Crystal; Theory; Remark; n-SBH [eV]
Ti₂AlN/β-Ga₂O₃(100) contact; ML-r²SCAN with HSE06 band edges; this method failed a lab check; -0.08